Predictions of a model fitted to DFT for known or invented materials (not calculations).

## Mg2InN (Pmmn), (210) slab
ML-RPBE results
CO adsorption energy using the revised PBE functional of Hammer, Hansen and Nørskov: -0.63 eV

## Gd4V6Ni2O19 (C2/c)
ML-r2SCAN+U and PBEsol+U results
ε_inf: 7.28

## V3As (Pm-3n), (211) surface
an ML model of the study of adsorption in HSE06 (starting from r2SCAN's structures) results
Ead of O using HSE06: -2.75 eV

## FeCu5 (Cmmm), (010) surface
ML-r2SCAN results
adsorption energy of CO calculated with the r²SCAN functional: -1.06 eV

## CsK2PuO5 (Immm)
ML-r2SCAN results
me*: 6.2 mₑ

## Zn0.125Cd0.875S0.125Se0.875/SiGe (Ge content 25%) heterojunction, pseudomorphic on InP(001)
ML-HSE06 + spin-orbit coupling results
remark: this method failed a lab check
conduction band step from Zn0.125Cd0.875S0.125Se0.875 to Si0.75Ge0.25: -0.01 eV

## AuIn3Al (C2/m)
ML-r2SCAN results
incompressibility: 58 GPa

## Sb5Pt2 (I4/mmm), (001) slab
ML-r2SCAN results
E_vac − EF: 4.54 eV

## GaAsSb (Sb content 6.25%)/indium phosphide heterojunction, pseudomorphic on GaAs0.875Sb0.125(001)
ML-HSE06 + spin-orbit coupling results
remark: this method failed a lab check
conduction band step from GaAs0.9375Sb0.0625 to InP: -0.04 eV

## fcc Ag, isolated Ir impurity
ML-r2SCAN results
solution energy relative to the elemental solute: 1.64 eV

## Pd (Fm-3m), dilute V solute
ML-r2SCAN results
solution energy relative to the elemental solute: -1.54 eV

## tetragonal silver gallium selenide (110) with a hexagonal BaTiSi3O9(11-20) overlayer
ML-r2SCAN+rVV10 with HSE06 band edges results
valence band step from AgGaSe2 to BaTiSi3O9: -3.13 eV

## Nb(110) on MgO(001) (rock salt structure)
ML-r2SCAN+rVV10 results
remark: this method failed a lab check
work of separation (WoS): 0.89 J m-2

## KYZnCl6 (P-31c), (10-10) slab
ML-r2SCAN+D4 results
specific surface energy: 0.21 J m-2

## indium arsenide/InGaSb (In content 25%) heterojunction, pseudomorphic on In0.25Al0.75Sb(001)
ML-HSE06 + spin-orbit coupling results
remark: this method failed a lab check
valence band step from In0.25Ga0.75Sb to InAs: -0.46 eV

## cubic hafnium nitride (100)/cubic barium sulfide (100) Schottky contact
ML-r2SCAN+rVV10 with HSE06 band edges results
remark: this method failed a lab check
electron injection barrier: -0.04 eV

## BaGaBi (Pnma)
ML-r2SCAN+rVV10 results
plasma frequency: 0.96 eV

## CaGaAlTe4 (I-4)
ML-HSE06 results
predicted electronic band gap: 2.35 eV

## Be11Zn4SeS13 (P21), (100) slab
ML-r2SCAN results
VBM depth below vacuum: 6.20 eV

## vanadium disilicide/InGaAs2(110) contact
ML-r2SCAN results
interface energy per unit area: 1.62 J m-2

## Mg4NiRh (P6222)
ML-r2SCAN results
plasma frequency: 4.10 eV

## a-GeSbTeS (atomic ratio Ge:Sb:Te:S = 37:29:17:17)
ML-r2SCAN+D3 results
remark: a learned potential made the glass
predicted band gap excluding tail states: 1.07 eV

## 1L-WSi2N4 contacted by copper(100)
ML-r2SCAN+rVV10 with HSE06 band edges results
remark: this method failed a lab check
electron injection barrier: 0.69 eV

## film of rhombohedral titanium(III) oxide (01-12) on orthorhombic neodymium orthoborate (011)
ML-r2SCAN+rVV10 results
remark: this method failed a lab check
work of interfacial separation: 1.25 J m-2

## H35PbC19NO8 (P21/c)
ML-r2SCAN+rVV10 results
ΔEf: -0.39 eV/atom

## TiCd2MoSe2S4 (Cc), S-site vacancy (V_S)
ML-HSE06 results
remark: further charges may be stable
ε(0/-) − Ev: 0.91 eV

## Zn2H5C4I5Cl2 (P21)
ML-r2SCAN+rVV10 results
predicted electronic band gap: 3.45 eV

## Ra2TiTe4 (C2)
ML-HSE06 results
predicted electronic band gap: 1.56 eV

## CuMgTiO4 (Imma)
ML-r2SCAN+U results
remark: without LO-TO splitting
top zone-centre optical mode: 699 cm-1

## NbSeN (P21/c)
ML-rev-vdW-DF2 results
ΔEf: -0.93 eV/atom

## film of trigonal titanium diselenide (0001) on orthorhombic antimony trisulfide (100)
ML-r2SCAN+rVV10 results
remark: this method failed a lab check
work of interfacial separation: 0.24 J m-2

## V2Pd6Zn (Fmmm), (101) slab
ML-r2SCAN results
specific surface energy: 1.79 J m-2